| crystal | symmetry | functional | remark | result |
|---|---|---|---|---|
| amorphous Al60Y26Si14 oxynitride with 55% N | - | ML-r2SCAN meta-GGA | a learned potential made the glass | static dielectric constant ε0 12.6 |
| P63/mmc MoS2(0001) on I-42d CdSiAs2(110) | - | ML-r2SCAN+rVV10 with HSE06 band edges | - | valence band discontinuity ΔEv (positive if higher in MoS2) -0.32 eV |
| Ba4HfSn3Si12O36 | P312 | ML-r2SCAN meta-GGA | - | optical dielectric constant calculated with r2SCAN 2.84 |
| Pnma YF3(101) on Cmc21 Cs2S3(110) | - | ML-r2SCAN+rVV10 with HSE06 band edges | - | valence band discontinuity ΔEv (positive if higher in YF3) -6.12 eV |